Learned estimates of DFT results for possibly hypothetical materials (not calculations):

According to ML-r2SCAN with hybrid band edges, the a-Sc₂O₃/Ga₂AsP interface (remark: a learned potential made the glass; this method failed a lab check) has a barrier height for electrons going from the semiconductor to the insulator of 1.5 eV.